Surrogate-model predictions for possibly hypothetical materials (not first-principles results)

ML-DFT-r2SCAN gives La2LiIr3In4 in P-4m2 a formation energy of -0.54 eV/atom.